# ML estimates for materials that may not exist

Pd3Mg on amorphous HfO2 was studied in ML-r2SCAN (remark: a learned potential made the glass; this method failed a lab check), where its effective work function (EWF) equals 4.4 eV.
the monolayer ZrS2/NiSi2(111) interface was studied in ML-r2SCAN+rVV10 with HSE06 band edges (remark: this method failed a lab check), where its φ_Bn equals 0.4 eV.
Within ML-HSE06, rhombohedral Sc2NF3 in R-3m is found to have a high-frequency relative permittivity of 3.5.
monoclinic BiAlCr2Se6 in P21/m (at T = 300 K) was studied in ML-r2SCAN, where its isotopically pure κ_ph equals 4 W m-1 K-1.
Within ML-r2SCAN+rVV10, Cs2GeSnI6 in P21/c is found to have a bulk modulus of 18 GPa.
monoclinic Y2Sc4C5 in C2/m was studied in ML-r2SCAN, where its bulk modulus equals 106 GPa.
hexagonal ordered MgSe0.8125S0.1875 in P63/mmc was studied in ML-r2SCAN, where its shear modulus equals 42 GPa.
orthorhombic ScCaCu10 in Pmmm was studied in ML-r2SCAN, where its predicted E_g equals 0.0 eV.
amorphous Si82Pd18 oxide was studied in ML-r2SCAN+rVV10 (remark: a learned potential made the glass), where its Young's modulus (Y) equals 63 GPa.
Within ML-r2SCAN, tetragonal NbPO5 (niobium oxide phosphate) in P42 is found to have a shear modulus of 56 GPa.
Within ML-GW (G0W0@r2SCAN), orthorhombic RbCa2Zr2HN4 in Pbcn is found to have a predicted E_g of 3.1 eV.
Within ML-r2SCAN, the monoclinic MgLaNb2O3N3 (010) surface in Pm is found to have an ionisation energy of 4.9 eV.
Within ML-r2SCAN, the (001) surface of TiCu9Sn2 in P4/mbm is found to have a DFT-r2SCAN adsorption energy of atomic hydrogen of -0.2 eV.
Within ML-r2SCAN, the triclinic Ca5Ru3O11 (1-10) surface in P-1 is found to have an ionisation energy of 3.5 eV.
Os(0001)/SrF2(111) (fluorite structure) was studied in ML-r2SCAN+rVV10 with HSE06 band edges, where its φ_Bn equals 3.8 eV.
amorphous Hf51Sn49 oxide was studied in ML-r2SCAN+rVV10 (remark: a learned potential made the glass), where its energy of formation ΔE_f equals -2.7 eV per atom.
Within ML-r2SCAN+rVV10, monoclinic CaSn2GeSe4 in P2/m is found to have a shear modulus of 32 GPa.
the interface of In0.75Al0.25As0.1875P0.8125 with InGaP (In fraction 0.9375) grown on InP(110) was studied in ML-HSE06+SOC (remark: this method failed a lab check), where its valence band lineup (In0.75Al0.25As0.1875P0.8125 measured from In0.9375Ga0.0625P) equals 0.0 eV.
a film of Nb on CdS(000-1) was studied in ML-r2SCAN, where its interfacial energy γ equals -0.6 J m-2.
Within ML-r2SCAN, a dilute Si solute in Al in P63/mmc is found to have an enthalpy of solution from the pure element of 0.7 eV.
Within ML-r2SCAN, orthorhombic TiZr2N2 in Immm is found to have an E_form of -1.6 eV per atom.
the orthorhombic Mg5Cu6Au5 (011) surface in Pnna was studied in an ML model of the study of adsorption in HSE06 (starting from r2SCAN's structures), where its hybrid-DFT (HSE06) adsorption energy for *H equals -0.3 eV.
the rhombohedral AgPdSe2 (11-20) surface in R3m was studied in ML-RPBE, where its E_surf equals 0.2 J m-2.
the interface of β-Ga2O3 with β-(Al0.625Ga0.375)2O3 grown on β-Al1.5Ga0.5O3(010) was studied in an ML model of a dielectric-dependent hybrid+SOC (remark: this method failed a lab check), where its valence band lineup (β-Ga2O3 measured from β-Al1.25Ga0.75O3) equals 0.1 eV.